Machine-learning estimates, not calculations

When a MgAu (100) [Pm-3m]/Ti6Ge5 (110) [Ibam] junction is calculated with ML-predicted r2SCAN+rVV10, the interface separation energy is 2.6 J m⁻². When R-3c IrF3(10-14) on Fm-3m K2SnCl6(110) is calculated with ML-predicted r2SCAN+rVV10, the interface separation energy is 1.2 J m⁻². We ran ML-predicted r2SCAN+rVV10 on a MgAu (110) [Pm-3m]/TmAu (110) [Pm-3m] junction and found that its interface separation energy is 2 J m⁻². We ran ML-predicted r2SCAN+rVV10 on a Co (100) [Fm-3m]/BaMoO3 (100) [Pm-3m] junction and found that its interface separation energy is 2.8 J m⁻². We ran ML-predicted r2SCAN+rVV10 on a SrTl (100) [Pm-3m]/LiF (100) [Fm-3m] junction (remark: this method failed a lab check: work of separation) and found that its interface separation energy is 0.5 J m⁻². When a Ti3AlN (111) [Pm-3m]/NiCl2 (0001) [R-3m] junction is calculated with ML-predicted r2SCAN+rVV10 (remark: this method failed a lab check: work of separation), the interface separation energy is 0.3 J m⁻². When a Cr3C (010) [Pnma]/PbSb2O6 (11-20) [P-31m] junction is calculated with ML-predicted r2SCAN+rVV10 (remark: this method failed a lab check: work of separation), the interface separation energy is 4.1 J m⁻². When a Ti3SiC2 (0001) [P63/mmc]/Pt3Ge (211) [I4/mcm] junction is calculated with ML-predicted r2SCAN+rVV10, the interface separation energy is 5.2 J m⁻². When a LuIr2 (110) [Fd-3m]/CoGa (110) [Pm-3m] junction is calculated with ML-predicted r2SCAN+rVV10, the interface separation energy is 3.7 J m⁻². When a W (100) [Im-3m]/AuSn (10-11) [P63/mmc] junction is calculated with ML-predicted r2SCAN+rVV10, the interface separation energy is 3.8 J m⁻². When a Gd2BiO2 (103) [I4/mmm]/Ir3Si4 (100) [Pnma] junction is calculated with ML-predicted r2SCAN+rVV10, the interface separation energy is 1.8 J m⁻². When P63/mmc Ti(0001) on Fm-3m Rh2P(110) is calculated with ML-predicted r2SCAN+rVV10, the interface separation energy is 4.7 J m⁻². When Pnma TiSi(210) on Fm-3m Rb2TeCl6(100) is calculated with ML-predicted r2SCAN+rVV10 (remark: this method failed a lab check: work of separation), the interface separation energy is 0.4 J m⁻². When a WC (10-10) [P-6m2]/SrHfO3 (101) [Pnma] junction is calculated with ML-predicted r2SCAN+rVV10 (remark: this method failed a lab check: work of separation), the interface separation energy is 1.5 J m⁻². When a film of Cu (111) on Li3PO4 (010) is calculated with ML-predicted r2SCAN+rVV10 (remark: this method failed a lab check: a work of adhesion's change between two substrates), the work of interfacial separation per unit area is 0.6 J m⁻². When a film of In (101) on Ti-terminated Ti2GaC (0001) is calculated with ML-predicted r2SCAN+rVV10 (remark: this method has passed no lab check, and failed one on pairs that react), the work of interfacial separation per unit area is 3.2 J m⁻². When a TiRe (111) [Pm-3m]/Ti5Si3 (0001) [P63/mcm] junction is calculated with ML-predicted r2SCAN+rVV10, the interface separation energy is 5.8 J m⁻². We ran ML-predicted r2SCAN+rVV10 on a W (111) [Im-3m]/Ti2O (0001) [P-3m1] junction and found that its interface separation energy is 5.6 J m⁻². When I4/mmm Ba3In2O6(001) on P4/nmm BiOF(001) is calculated with ML-predicted r2SCAN+rVV10, the interface separation energy is 0.6 J m⁻². We ran ML-predicted r2SCAN+rVV10 on a CdTe (100) [F-43m]/RuS2 (100) [Pa-3] junction and found that its interface separation energy is 0.5 J m⁻². We ran ML-predicted r2SCAN+rVV10 on Os(0001) on Ti2N(110) (anti-rutile structure) (remark: this method has passed no lab check, and failed one on pairs that react) and found that its work of interfacial separation per unit area is 4.2 J m⁻². When a film of Pd (111) on rutile-type GeO2 (110) is calculated with ML-predicted r2SCAN+rVV10 (remark: this method failed a lab check: a work of adhesion's change between two substrates), the work of interfacial separation per unit area is 1.1 J m⁻². We ran ML-predicted r2SCAN+rVV10 on Cu(111) on TaN(10−10) (tungsten carbide structure) (remark: this method has passed no lab check, and failed one on pairs that react) and found that its work of interfacial separation per unit area is 1.9 J m⁻². We ran ML-predicted r2SCAN+rVV10 on a NiSi (011) [Pnma]/Cs2PtC2 (11-20) [P-3m1] junction (remark: this method failed a lab check: work of separation) and found that its interface separation energy is 1.3 J m⁻².